# A fitted model's guesses (not simulated directly)

formula & symmetry & system & theory & result \\
\hline
Ba5Al5P & P-6m2 & Al and P on each other's sites, charge: 0 & ML-r2SCAN meta-GGA & energy to exchange two nearby atoms 1.17 eV \\
H32C27N3ClO10 & P-1 & - & ML-r2SCAN+rVV10 & bulk modulus 14.7 GPa \\